{"compound": "amorphous Si-Al-O-N (cation ratio Si:Al = 64:36, N/(N+O) = 0.07)", "method": "ML-r²SCAN+rVV10", "remark": "a learned potential made the glass", "formation energy per atom [eV/atom]": -2.9}
{"compound": "amorphous Ge20As3Sb36S41", "method": "ML-r²SCAN+rVV10", "remark": "a learned potential made the glass", "formation energy per atom [eV/atom]": -0.1}
{"compound": "Co–Pd–Ti glass (76 at.% Co, 16 at.% Pd and 8 at.% Ti)", "method": "ML-DFT-r2SCAN", "remark": "a learned potential made the glass", "formation energy per atom [eV/atom]": 0.1}
{"compound": "amorphous Zn–Ba–S (14 at.% Zn, 5 at.% Ba and 81 at.% S)", "method": "ML-r²SCAN+rVV10", "remark": "a learned potential made the glass", "formation energy per atom [eV/atom]": -0.2}
{"compound": "amorphous Sr15P4Ga81", "method": "ML-r²SCAN+rVV10", "remark": "a learned potential made the glass", "formation energy per atom [eV/atom]": -0.2}
{"compound": "amorphous Zn0.55Si0.28Ge0.17Ox", "method": "ML-r²SCAN+rVV10", "remark": "a learned potential made the glass", "formation energy per atom [eV/atom]": -2.1}
{"compound": "W–Si–P glass (62 at.% W, 21 at.% Si and 17 at.% P)", "method": "ML-DFT-r2SCAN", "remark": "a learned potential made the glass", "formation energy per atom [eV/atom]": 0.1}
{"compound": "amorphous Zr61B21Ir10W8", "method": "ML-DFT-r2SCAN", "remark": "a learned potential made the glass", "formation energy per atom [eV/atom]": -0.3}
{"compound": "amorphous InGeOx (In:Ge = 78:22)", "method": "ML-r²SCAN+rVV10", "remark": "a learned potential made the glass", "formation energy per atom [eV/atom]": -1.8}
{"compound": "Fe–Ni–Nb–Ti glass (49 at.% Fe, 24 at.% Ni, 15 at.% Nb and 12 at.% Ti)", "method": "ML-DFT-r2SCAN", "remark": "a learned potential made the glass", "formation energy per atom [eV/atom]": 0.0}
{"compound": "amorphous Co–Ti–N (79 at.% Co, 3 at.% Ti and 18 at.% N)", "method": "ML-DFT-r2SCAN", "remark": "a learned potential made the glass", "formation energy per atom [eV/atom]": 0.1}
{"compound": "amorphous Si0.58Na0.22Ti0.2Ox", "method": "ML-r²SCAN+rVV10", "remark": "a learned potential made the glass", "formation energy per atom [eV/atom]": -2.9}
{"compound": "amorphous Ge–Sb–Se–S (41 at.% Ge, 32 at.% Sb, 17 at.% Se and 10 at.% S)", "method": "ML-r²SCAN+rVV10", "remark": "a learned potential made the glass", "formation energy per atom [eV/atom]": 0.0}
{"compound": "amorphous B0.44Si0.38Lu0.18Ox", "method": "ML-r²SCAN+rVV10", "remark": "a learned potential made the glass", "formation energy per atom [eV/atom]": -2.9}
{"compound": "amorphous Ti60Zr40 oxynitride with 30% N", "method": "ML-r²SCAN+rVV10", "remark": "a learned potential made the glass", "formation energy per atom [eV/atom]": -2.9}
{"compound": "Ti–Co–Y–Al glass (70 at.% Ti, 16 at.% Co, 8 at.% Y and 6 at.% Al)", "method": "ML-DFT-r2SCAN", "remark": "a learned potential made the glass", "formation energy per atom [eV/atom]": 0.0}
{"compound": "amorphous Fe72Hf22Ti6", "method": "ML-DFT-r2SCAN", "remark": "a learned potential made the glass", "formation energy per atom [eV/atom]": 0.0}
{"compound": "amorphous As–Sb–Se (18 at.% As, 28 at.% Sb and 54 at.% Se)", "method": "ML-r²SCAN+rVV10", "remark": "a learned potential made the glass", "formation energy per atom [eV/atom]": -0.1}
{"compound": "amorphous Hf77Si23 oxynitride with 85% N", "method": "ML-r²SCAN+rVV10", "remark": "a learned potential made the glass", "formation energy per atom [eV/atom]": -1.9}
{"compound": "amorphous Al-Si-O-N (cation ratio Al:Si = 62:38, N/(N+O) = 0.13)", "method": "ML-r²SCAN+rVV10", "remark": "a learned potential made the glass", "formation energy per atom [eV/atom]": -2.8}
{"compound": "amorphous Al-Si-O-N (cation ratio Al:Si = 59:41, N/(N+O) = 0.5)", "method": "ML-r²SCAN+rVV10", "remark": "a learned potential made the glass", "formation energy per atom [eV/atom]": -2.1}
{"compound": "amorphous In0.73Ca0.18Al0.09Ox", "method": "ML-r²SCAN+rVV10", "remark": "a learned potential made the glass", "formation energy per atom [eV/atom]": -2.1}
{"compound": "amorphous Hf-Si-Zr-O-N (cation ratio Hf:Si:Zr = 47:31:22, N/(N+O) = 0.47)", "method": "ML-r²SCAN+rVV10", "remark": "a learned potential made the glass", "formation energy per atom [eV/atom]": -2.5}
{"compound": "amorphous Ta63Cu22Bi15 oxide", "method": "ML-r²SCAN+rVV10", "remark": "a learned potential made the glass", "formation energy per atom [eV/atom]": -2.6}
{"compound": "amorphous Ga59Zn29Sn12 oxide", "method": "ML-r²SCAN+rVV10", "remark": "a learned potential made the glass", "formation energy per atom [eV/atom]": -1.9}
{"compound": "amorphous Ti50Nb33B17 oxide", "method": "ML-r²SCAN+rVV10", "remark": "a learned potential made the glass", "formation energy per atom [eV/atom]": -3.0}
{"compound": "amorphous Ta63Co37 oxide", "method": "ML-r²SCAN+rVV10", "remark": "a learned potential made the glass", "formation energy per atom [eV/atom]": -2.7}
{"compound": "amorphous Si0.55Al0.39W0.06Ox", "method": "ML-r²SCAN+rVV10", "remark": "a learned potential made the glass", "formation energy per atom [eV/atom]": -3.0}
{"compound": "amorphous In–Ge–Te (23 at.% In, 37 at.% Ge and 40 at.% Te)", "method": "ML-r²SCAN+rVV10", "remark": "a learned potential made the glass", "formation energy per atom [eV/atom]": 0.0}
{"compound": "amorphous Si0.66Al0.24Na0.1Ox", "method": "ML-r²SCAN+rVV10", "remark": "a learned potential made the glass", "formation energy per atom [eV/atom]": -3.0}
{"compound": "amorphous Nb0.52Si0.29Al0.1Ta0.09Ox", "method": "ML-r²SCAN+rVV10", "remark": "a learned potential made the glass", "formation energy per atom [eV/atom]": -2.9}
{"compound": "amorphous Ta0.63Ca0.37Ox", "method": "ML-r²SCAN+rVV10", "remark": "a learned potential made the glass", "formation energy per atom [eV/atom]": -3.2}